Surrogate-model predictions

compound  functional  remark  W<sub>sep</sub> [J m-2]
Ta<sub>2</sub>B(001) (I4/mcm) on a TaN(10-10) (P-6m2) substrate  surrogate r2SCAN+rVV10  -  4.3
WC(10-10) (P-6m2) on a GeO<sub>2</sub>(10-11) (P3<sub>1</sub>21) substrate  surrogate r2SCAN+rVV10  this method failed a lab check: work of separation  1.8